Surrogate-model predictions

- monoclinic HfO2 (space group P21/c), N on O's site next to Te on O's site: ML-HSE06 (remark: shallow levels aren't counted) transition level above valence band (+7/+5) 0.81 eV